## In2AsP in R3m, Sn on As's site
ML-HSE06 results
remark: further charges may be stable
acceptor level (0/−) above E_v: 0.3 eV

## Mg₄Se₃S in Pmn2₁, As incorporated on the Se sublattice
ML-r2SCAN+rVV10 with HSE06 band edges results
remark: further charges may be stable
acceptor level (0/−) above E_v: 1.7 eV

## cubic antiperovskite Rb₃OBr, Br monovacancy
ML-r2SCAN+rVV10 with HSE06 band edges results
remark: further charges may be stable
acceptor level (0/−) above E_v: 1.9 eV

## ScAsO4 in I41/amd, B on O's site
ML-r2SCAN with HSE06 band edges results
remark: further charges may be stable
acceptor level (0/−) above E_v: 3.8 eV

## ZnSiAsP in I2₁2₁2₁, As monovacancy
ML-DD-RSH-CAM results
remark: further charges may be stable
acceptor level (0/−) above E_v: 0.9 eV

## GaSe in R3m, As on Se's site
ML-r2SCAN+rVV10 with HSE06 band edges results
remark: further charges may be stable
acceptor level (0/−) above E_v: 0.1 eV

## Ba₂SrBi₆O₁₂ in Cmce, O interstitial
ML-HSE06 results
remark: further charges may be stable
acceptor level (0/−) above E_v: 1.2 eV

## BeCdSn₂As₄ in I-4, Ge incorporated on the As sublattice
ML-DD-RSH-CAM results
remark: further charges may be stable
acceptor level (0/−) above E_v: 0.1 eV

## LiAsF₆ in R-3m, Pd incorporated on the As sublattice
ML-r2SCAN with HSE06 band edges results
remark: further charges may be stable
acceptor level (0/−) above E_v: 4.0 eV

## ZnBeTe₂ in Pmn2₁, antisite Zn on the Te sublattice
ML-r2SCAN+rVV10 with HSE06 band edges results
remark: further charges may be stable
acceptor level (0/−) above E_v: 1.2 eV

## NbSiCl in P2₁/c, Cr incorporated on the Nb sublattice
ML-DD-RSH-CAM results
remark: further charges may be stable
acceptor level (0/−) above E_v: 0.5 eV

## NaHgSeBr in Pmma, O incorporated on the Br sublattice
ML-r2SCAN+rVV10 with HSE06 band edges results
remark: further charges may be stable
acceptor level (0/−) above E_v: 0.9 eV